MgTaW3 in Cm, #8; ML-DFT-r2SCAN; lowest plasmon frequency 21 eV
BaYGa4Cu4Ag4 in P4/mmm; ML-DFT-r2SCAN; lowest plasmon frequency 12 eV
Ca4Ni3La8 in P-4m2; ML-r2SCAN+rVV10; lowest plasmon frequency 10 eV
Sr2Au3Ga4Ge in P-4m2, #115; ML-DFT-r2SCAN; lowest plasmon frequency 12 eV
Sr4MgZn2 in R-3m; ML-DFT-r2SCAN; lowest plasmon frequency 9 eV
HfCu10 in Fd-3m; ML-DFT-r2SCAN; lowest plasmon frequency 11 eV
Ca3CuAl3Ge2 in P-62m, #189; ML-DFT-r2SCAN; lowest plasmon frequency 14 eV
InCuAl2 in Cmcm, #63; ML-DFT-r2SCAN; lowest plasmon frequency 14 eV
Y3RuSr2 in P4/mmm, #123; ML-DFT-r2SCAN; lowest plasmon frequency 10 eV
La2YNi2 in P4/mbm, #127; ML-DFT-r2SCAN; lowest plasmon frequency 11 eV
RhSIn2 in Fm-3m, #225; ML-DFT-r2SCAN; lowest plasmon frequency 13 eV
Sb3As in Pmm2, #25; ML-r2SCAN+rVV10; lowest plasmon frequency 16 eV
NbRh4I in C2/c; ML-r2SCAN+rVV10; lowest plasmon frequency 15 eV
Mg2NiGa8 in P4/mmm, #123; ML-DFT-r2SCAN; lowest plasmon frequency 14 eV
Rh6Pd5Al in C2/m, #12; ML-DFT-r2SCAN; lowest plasmon frequency 16 eV
ScIrGa in P63/mmc, #194; ML-DFT-r2SCAN; lowest plasmon frequency 15 eV
GaFe4Co6Si2Ir in P2/m, #10; ML-DFT-r2SCAN; lowest plasmon frequency 20 eV
Sc4CoRh2 in P42/n; ML-DFT-r2SCAN; lowest plasmon frequency 12 eV
Fe6ZnSn in I41/amd; ML-DFT-r2SCAN; lowest plasmon frequency 17 eV
Ca3NiPd9Au2 in P-42m, #111; ML-DFT-r2SCAN; lowest plasmon frequency 9 eV
Y3Os2Zn in P4/mmm, #123; ML-DFT-r2SCAN; lowest plasmon frequency 13 eV
Mg3RhTe4 in P-43m, #215; ML-DFT-r2SCAN; lowest plasmon frequency 6 eV
V3WMn2 in P4/mmm, #123; ML-DFT-r2SCAN; lowest plasmon frequency 15 eV
TiLuZn2 in Fm-3m, #225; ML-DFT-r2SCAN; lowest plasmon frequency 14 eV